Machine-learning estimates, not calculations

compound  theory  separation work [J m-2]
spinel ZnCr2O4 (100) with a cubic CsPbCl3 (100) overlayer  estimated r²SCAN+rVV10  1.23